Estimated by a model fitted to DFT

Calculations on the first-neighbour pair formed by substitutional As on the Si site and an extra Cu atom between lattice sites in 4H-SiC with estimated HSE06 yield a pair binding energy (As_Si(+1) + Cu_i(-1) → As_Si–Cu_i(0)) of 0.69 eV.